Machine-learning estimates, not calculations

Within estimated r2SCAN+rVV10, Zr3Ge (100) (P42/n) on top of Sr2Ru3O10 (10-1) (C2/m) is found to have a work of separation of 6.2 J/m².
Within estimated r2SCAN+rVV10, I41md TaP(101) on R-3m CdCN2(11-20) (remark: this method failed a lab check: work of separation) is found to have a work of separation of 1.26 J/m².
Within estimated r2SCAN+rVV10, lanthanum monosulfide (100) (Fm-3m) on top of thulium (10-10) (P63/mmc) is found to have a work of separation of 1.4 J/m².
Within estimated r2SCAN+rVV10, strontium nitride iodide (0001) (R-3m) on top of bismuth oxyiodide (001) (P4/nmm) is found to have a work of separation of 0.15 J/m².